* Mg<sub>3</sub>Cr<sub>3</sub>Te<sub>5</sub>S (001) surface (space group #2), from the bulk band edges: ML-HSE06 ionization energy 5.04 eV
* Nd<sub>4</sub>N<sub>2</sub>Se<sub>3</sub> (110) surface (space group #15), from the bulk band edges: ML-HSE06 (remark: 4f levels left out) ionization energy 5.21 eV
* Sr<sub>2</sub>FeN<sub>2</sub> (112) surface (space group #139), from the bulk band edges: ML-r2SCAN ionization energy 2.85 eV
* Cs6Ti18Co2Cu2O43 (space group P-1), (1-11) surface, from the bulk band edges: ML-r2SCAN+U ionization energy 4.94 eV
* As<sub>2</sub>O<sub>3</sub> (20-1) surface (space group #12), from the bulk band edges: ML-r2SCAN+rVV10 ionization energy 6.01 eV
* HfO<sub>2</sub> (01-11) surface (space group #154), from the bulk band edges: ML-r2SCAN ionization energy 7.46 eV
* SrCa<sub>5</sub>S<sub>6</sub> (51-1) surface (space group #12), from the bulk band edges: ML-HSE06 ionization energy 5.34 eV
* Ba<sub>2</sub>BeSi<sub>2</sub>O<sub>7</sub> (100) surface (space group #113), from the bulk band edges: ML-r2SCAN ionization energy 6.11 eV
* Ba2CaB6O12 (space group R-3c), (21-31) surface, from the bulk band edges: ML-HSE06 ionization energy 7.49 eV
* As<sub>2</sub>Te<sub>2</sub>O<sub>9</sub> (21-1) surface (space group #9), from the bulk band edges: ML-r2SCAN ionization energy 7.48 eV
* Be<sub>3</sub>P<sub>2</sub> (10-10) surface (space group #186), from the bulk band edges: ML-HSE06 ionization energy 5.08 eV
* Ag<sub>3</sub>Mg<sub>2</sub>TaO<sub>6</sub> (20-1) surface (space group #12), from the bulk band edges: ML-r2SCAN ionization energy 5.28 eV
* NaCa4(BO3)3 (space group Ama2), (010) surface, from the bulk band edges: ML-r2SCAN ionization energy 4.80 eV
* AlNbO<sub>4</sub> (100) surface (space group #13), from the bulk band edges: ML-HSE06 ionization energy 8.21 eV
* Zn2SiO4 (space group Pnma), (011) surface, from the bulk band edges: ML-r2SCAN ionization energy 7.56 eV
* Ba3Ta2Os4F18 (space group P63/mcm), (0001) surface, from the bulk band edges: ML-HSE06 ionization energy 4.38 eV
* Sr2NdAsO6 (space group P21/c), (010) surface, from the bulk band edges: ML-HSE06 (remark: 4f levels left out) ionization energy 6.96 eV
* Sr<sub>2</sub>UO<sub>2</sub>(PO<sub>4</sub>)<sub>2</sub> (01-1) surface (space group #2), from the bulk band edges: ML-HSE06 ionization energy 8.37 eV
* C<sub>3</sub>TlO<sub>3</sub> (10-2) surface (space group #12), from the bulk band edges: ML-r2SCAN ionization energy 5.61 eV
* Rb<sub>6</sub>NiSi<sub>2</sub>O<sub>8</sub> (101) surface (space group #2), from the bulk band edges: ML-HSE06 ionization energy 3.73 eV
* As (10-10) surface (space group #152), from the bulk band edges: ML-r2SCAN+rVV10 ionization energy 4.93 eV
* MgCdSeS (02-21) surface (space group #160), from the bulk band edges: ML-HSE06 ionization energy 6.26 eV
* Ni<sub>5</sub>VO<sub>6</sub> (10-1) surface (space group #12), from the bulk band edges: ML-r2SCAN+U ionization energy 3.72 eV
* KU2P3O14 (space group Pbcn), (100) surface, from the bulk band edges: ML-HSE06 ionization energy 8.84 eV
* Gd2O2S (space group P-3m1), (01-11) surface, from the bulk band edges: ML-HSE06 ionization energy 6.08 eV
* Ca<sub>3</sub>MgNb<sub>2</sub>N<sub>6</sub> (101) surface (space group #72), from the bulk band edges: ML-r2SCAN ionization energy 3.46 eV
* Li3TaO4 (space group C2/m), (201) surface, from the bulk band edges: ML-HSE06 ionization energy 7.50 eV
* Sr<sub>2</sub>BiAlSe<sub>5</sub> (011) surface (space group #62), from the bulk band edges: ML-HSE06 ionization energy 5.60 eV
* La<sub>2</sub>O<sub>2</sub>S (0001) surface (space group #164), from the bulk band edges: ML-HSE06 ionization energy 5.68 eV
* W<sub>3</sub>TeO<sub>12</sub> (100) surface (space group #1), from the bulk band edges: ML-HSE06 ionization energy 10.08 eV
* BaMoO<sub>4</sub> (110) surface (space group #141), from the bulk band edges: ML-r2SCAN ionization energy 7.75 eV
* K2Hf(AsO4)2 (space group P-3), (0001) surface, from the bulk band edges: ML-HSE06 ionization energy 6.95 eV